Machine-learning estimates, not calculations

Within estimated HSE06, In on Ga's site next to K on Ga's site in wurtzite GaN is found to have a binding energy of the neutral pair of 0.07 eV.